Formula	Theory	Valence offset (film less substrate) [eV]
cubic Li₂Se (111)/tetragonal SnO₂ (100) interface	ML-r2SCAN+rVV10 with HSE06 band edges	2.9
I-42d CuAlTe2(110) on Cmcm BaCu4S3(010)	ML-r2SCAN+rVV10 with HSE06 band edges	-0.1
tetragonal KrF₂ (101)/cubic RuS₂ (100) interface	ML-r2SCAN+rVV10 with HSE06 band edges	-1.9
I-42m Cu2CdSnTe4(101) on P42/mnm TiO2(110)	ML-r2SCAN+rVV10 with HSE06 band edges	2.8
tetragonal CsAgO (101)/orthorhombic GeS (100) interface	ML-r2SCAN+rVV10 with HSE06 band edges	0.1
monoclinic Pb₂O₃ (101̄)/tetragonal ZnAl₂Se₄ (100) interface	ML-r2SCAN+rVV10 with HSE06 band edges	-0.4
trigonal Ge₃N₄ (101̄0)/cubic HfO₂ (110) interface	ML-r2SCAN+rVV10 with HSE06 band edges	1.4
Pca21 ZrO2(110) on P-3m1 MgAl2C2(10-11)	ML-r2SCAN+rVV10 with HSE06 band edges	-3.7